Estimates, from a fitted model

Regarding Ce2SeO2, its ML-estimated fundamental gap is 2.17 eV.
Regarding NaYb0.92Cr0.08Se2, its ML-estimated fundamental gap is 1.75 eV.